Sr2LaWO6 [Fdd2], T = 300 K / ML-r2SCAN+U / κL (isotopically pure) 1.94 W m⁻¹ K⁻¹
Ca2Pd3(10-16) slab [P63/mmc] / ML-RPBE / DFT-RPBE adsorption energy E_ads of N 0.72 eV
a-Zn0.49Sn0.24Zr0.2In0.07O1.475 / ML-r2SCAN+rVV10 (remark: a learned potential made the glass) / elastic modulus 114 GPa
RbSm3F10 [Fm-3m] / ML-r²SCAN / low-frequency dielectric constant 8.5
amorphous Ho0.6In0.4O1.5/single-layer MoTe2 gate stack / ML-r2SCAN with hybrid band edges (remark: a learned potential made the glass; this method failed a lab check; 4f levels left out) / electron injection barrier 1.17 eV
CsTaB2O6 [Pmn21], Si_B defect / ML-r2SCAN with HSE06 band edges (remark: further charges may be stable) / (0/-1) CTL above the VBM 3.42 eV
C [R-3m], dilute B_C defect / ML-r2SCAN+rVV10 / solution energy relative to the elemental solute 0.94 eV
a-Si–C–H (21 at.% Si, 49 at.% C and 30 at.% H, density 2.333 g/cm³) / ML-r²SCAN (remark: a learned potential made the glass) / ε(0) 8.9
Sc3P2Se [P63/mmc] / ML-r²SCAN / plasma frequency ωp 3.33 eV
LaAuO3 [P21/m], T = 300 K / ML-r²SCAN / κL (isotopically pure) 9.5 W m⁻¹ K⁻¹
C11H15Cl2IO2 [P21] / ML-r2SCAN+rVV10 / conduction-band effective mass 7.2 m_e
MgS2(001) slab [P43212], from the bulk band edges / ML-HSE06 / valence band maximum below the vacuum level 6.62 eV
Zr2Pt2GaBi [I-42d], C_Bi defect / ML-HSE06 (remark: further charges may be stable) / (0/-1) CTL above the VBM 0.28 eV
NbAl2(111) slab [Cmcm] / ML-r²SCAN / E_vac − EF 4.33 eV
CdBe2I6 [Fdd2] / ML-r2SCAN+rVV10 / B0 10.3 GPa
Ti2AlGe3 [Amm2], (102) surface / ML-RPBE / DFT-RPBE adsorption energy E_ads of N -0.80 eV
Li4GeO4 [Cmcm], Ge_i defect / ML-HSE06 (remark: further charges may be stable) / (0/-1) CTL above the VBM 5.03 eV
W2Mo3Si3 [I4/m] / ML-r²SCAN / B0 265 GPa
Cr(110) on TiSi-ended Ti5Si3(0001) (Mn5Si3 structure) / ML-r2SCAN+rVV10 (remark: this method failed a lab check) / interface separation energy 3.74 J/m^2
Sr2Hf7O16(2-1-13) slab [R-3] / ML-r²SCAN / valence band maximum below the vacuum level 6.52 eV
Al5As2PTe3 [P-1] / ML-r²SCAN (remark: without LO-TO splitting) / maximum zone-center phonon frequency (no LO-TO splitting) 435 1/cm
K2Cu2SnTe4 [Fmm2] / ML-r²SCAN / rigidity modulus 12.5 GPa
ordered RbMg0.5Zn0.5Sb [Ibam] / ML-r2SCAN+rVV10 / estimated bandgap 0.98 eV
Mn2CoC3(0001) slab [P63/mmc] / ML-RPBE / DFT-RPBE adsorption energy E_ads of H -0.39 eV